Estimated by a model fitted to DFT

ML-predicted HSE06 gives the Fe_Si-La_Zr pair in zircon (ZrSiO4) a neutral-state association energy of 1.2 eV.
ML-HSE06 gives a Li_i interstitial beside a Se_Si substitution in diamond cubic Si in Fd-3m a complex binding energy with E_F at mid-gap of 0.16 eV.
estimated HSE06 predicts that the Al_Si substitutional defect and Cu occupying one Si site side by side in α-quartz SiO2 has a fixed-charge binding energy (q = 0) of 1.1 eV.
surrogate HSE06 predicts that the K_i defect directly beside the Sr-on-La substitution in rhombohedral LaAlO3 in R-3c has a pair binding energy at total charge 0 of 0.28 eV.
surrogate HSE06 predicts that a nearest-neighbor pair of F on the Se site and a Cl atom occupying a Se site in bulk 2H-WSe2 has a charge-conserving binding energy for Cl_Se(0) + F_Se(0) → Cl_Se–F_Se(0) of 0.77 eV.
estimated HSE06 gives a complex of O on the As site and a Na_i interstitial in zinc-blende GaAs in F-43m a binding energy (positive if they attract) (Fermi level at mid-gap) of 0.27 eV.
ML-HSE06 predicts that the Mg_Hf-V_O pair in zircon-type HfSiO4 has a complex binding energy for total charge 0 of 2.07 eV.
estimated HSE06 predicts that the nearest-neighbour configuration of the F interstitial and Mo occupying one La site in hexagonal La2O3 has a pair binding energy at total charge +1 of 0.64 eV.
ML-estimated HSE06 gives the nearest-neighbour pair of the Cu_Ga substitutional defect and the Sn-on-Ga substitution in monoclinic Ga2O3 a binding energy (positive if they attract) (between neutral defects) of 2.94 eV.
ML-estimated HSE06 gives the Ca_C-O_i complex in diamond a binding energy for Ca_C(+2) + O_i(0) → Ca_C–O_i(+2) of 3.78 eV.
surrogate HSE06 gives Cr at an interstitial site as a nearest neighbour of a vacancy on the S sublattice in 2H-MoS2 a binding energy (positive if they attract) (v_S(0) + Cr_i(+1) → v_S–Cr_i(+1)) of 1.87 eV.
estimated HSE06 gives the Be_Al-Mg_Al complex in α-Al2O3 a binding energy of the -1 complex of 0.22 eV.
ML-HSE06 gives the nearest-neighbour configuration of N at a site normally held by Ge and Bi on the Ge sublattice in diamond-cubic Ge a binding energy (positive if they attract) (Bi_Ge(+1) + N_Ge(-1) → Bi_Ge–N_Ge(0)) of 1.32 eV.
estimated HSE06 predicts that the nearest-neighbour configuration of an interstitial Zn atom and Cl on the O sublattice in wurtzite ZnO has a binding energy for E_F pinned at the valence band's top of -1.07 eV.
ML-estimated HSE06 gives the Li_Zn-Zr_In complex in InGaZnO4 in P2/m (an ordered alloy) an equilibrium binding energy at the conduction band's bottom of 0.43 eV.
surrogate HSE06 gives interstitial Be and Ge substituting for Ga on neighbouring sites in wurtzite GaN in P63mc a binding energy with the Fermi level at the conduction band's bottom of 0 eV.
ML-HSE06 gives an extra O atom between lattice sites and P substituting for N side by side in β-Si3N4 a binding energy (positive if they attract) (P_N(0) + O_i(-2) → P_N–O_i(-2)) of 0.68 eV.
ML-predicted HSE06 predicts that a defect pair of a F-for-O substitution and vanadium at an interstitial site in cuprite cuprous oxide has a pairing energy (F(O)^1- + vanadium(i)^1+ → (F(O)-vanadium(i))^0, energy cost of separating the pair) of 1.23 eV.
ML-predicted HSE06 gives the F_i defect in the first coordination shell of the Al monovacancy in zinc-blende AlAs a binding energy of the neutral pair of 1.84 eV.
ML-HSE06 predicts that F at an O site paired with Li in place of one In atom in bixbyite In2O3 has an association energy for F_O(+1) + Li_In(-1) → F_O–Li_In(0) of 1.03 eV.
ML-HSE06 gives a nearest-neighbor pair of a Cu_i interstitial and substitutional Sr on the Ce sublattice in fluorite CeO2 an association energy for Sr_Ce(-2) + Cu_i(+1) → Sr_Ce–Cu_i(-1) of 0.66 eV.
surrogate HSE06 gives a complex of phosphorus on the zirconium site and a Sn_Zr substitution in monoclinic ZrO2 in P21/c a binding energy (positive if they attract) (P_Zr(+1) + Sn_Zr(0) → P_Zr–Sn_Zr(+1)) of 0.36 eV.
ML-estimated HSE06 predicts that Sc occupying one Ti site paired with substitutional As on the O site at nearest-neighbour distance in anatase TiO2 in I41/amd has an energy gain upon As_O(+1) + Sc_Ti(-1) → As_O–Sc_Ti(0) of 0.29 eV.
ML-predicted HSE06 predicts that the 1NN complex of Ag substituting for Sn with an empty Sn lattice site in rutile SnO2 has a binding energy of the -1 complex of 2.04 eV.
ML-estimated HSE06 predicts that Ti at a site normally held by B and a vacancy left by a missing N atom on neighbouring sites in BN in F-43m has a stabilization energy of the pair in Ti_B(0) + v_N(-1) → Ti_B–v_N(-1) of 5.08 eV.
surrogate HSE06 predicts that an extra H atom between lattice sites paired with a single Cl interstitial at nearest-neighbour distance in In0.5Ga0.5As, with In and Ga in alternate (001) planes (the real alloy is mostly random) has a neutral binding energy of 1.11 eV.
surrogate HSE06 gives Ca on Zn's site next to P on Te's site in zinc-blende ZnTe an energy gain upon Ca_Zn(0) + P_Te(-1) → Ca_Zn–P_Te(-1) of 0.25 eV.
surrogate HSE06 gives a complex of Fe substituting for B and a missing As atom in cubic BAs in F-43m a complex binding energy for total charge -2 of 1.66 eV.
ML-estimated HSE06 predicts that Mg on Si's site next to Ti on C's site in 4H-SiC has a binding energy (positive if they attract) (between neutral defects) of 2.52 eV.
ML-predicted HSE06 predicts that the 1NN complex of Y at a site normally held by Hf with a vacancy left by a missing Hf atom in ferroelectric orthorhombic HfO2 has a complex binding energy, Y_Hf(-1) + v_Hf(-2) → Y_Hf–v_Hf(-3) of -0.05 eV.
estimated HSE06 predicts that Cu on Hf's site next to W on Hf's site in Hf0.5Zr0.5O2 in hafnia's polar orthorhombic form, with Hf and Zr in alternate (001) planes has a neutral-state association energy of 4.92 eV.
estimated HSE06 gives a complex of indium on the tungsten site and a manganese atom occupying a tungsten site in bulk 2H-WS2 an energy gain upon In_W(-1) + Mn_W(0) → In_W–Mn_W(-1) of 0.69 eV.